ML estimates (not first-principles results).

With ML-r2SCAN+rVV10 on a learned potential's paths, we obtain for Zn(i) migration in zinc monoselenide (ZnSe) [P63mc, hexagonal] (ion charge: 2, path: the easiest) a barrier height for migration of 0.46 eV.

Calculations on Sc(i) migration in Sc6P2CO [Pm, monoclinic] (path: the easiest) with ML-r2SCAN on a learned potential's paths yield a barrier height for migration of 0.84 eV.

With ML-HSE06 on a learned potential's paths, we obtain for Mg(i) migration in MgMnSe2 [P-4m2, tetragonal] (ion charge: 2, path: the easiest) a barrier height for migration of 0.69 eV.

Calculations on Sr vacancy migration in SrSiN2 [Pna21, orthorhombic] (ion charge: 2, path: the easiest) with ML-r2SCAN on a learned potential's paths yield a barrier height for migration of 1.14 eV.

Calculations on Ba migration by the vacancy mechanism in BaO [Fm-3m] (charge: 2, path: the easiest) with ML-r2SCAN on a learned potential's paths yield a barrier height for migration of 1.34 eV.

Calculations on S vacancy migration in Zr4SiSe2S [P2/m, monoclinic] (path: the easiest) with ML-r2SCAN on a learned potential's paths yield a barrier height for migration of 2.73 eV.

Calculations on Li vacancy migration in NaLi2TaO4 [I-42m, tetragonal] (ion charge: 3, path: the easiest) with ML-r2SCAN on a learned potential's paths yield a barrier height for migration of 0.70 eV.

Calculations on O(i) migration in Ba3Ru2O7 [Ccce, orthorhombic] (path: the easiest) with ML-r2SCAN on a learned potential's paths yield a barrier height for migration of 1.24 eV.